Approximate values from a learned model for real and hypothetical materials:

Crystal & Symmetry & Theory & Shear modulus μ [GPa] \\
\hline
V₂CrKO₇ & P2/c & ML-r2SCAN+U & 42.6 \\